Estimates, from a fitted model

For each compound: ML-estimated thermal conductivity λ [W/(m K)]; ML-estimated volume per atom [Å³]; ML-estimated Debye temperature [kelvin]
PdPb3: 16, 25, 134
SiSePd: 5.1, 17.8, 327
Ho2Er2Lu2Si6O21: 3.9, 12.7, 479
Ga0.03Cr0.97CoSb: 5.6, 16.1, 348
Si2Au2Se7 (C2/m): 2.0, 26, 153
Ba4Ca3BiO12 (P2/m): 1.5, 16.0, 347
NiP0.05As2.87: 15, 17.4, 336
Na2Sc2Bi2Se3S4: 0.9, 24, 231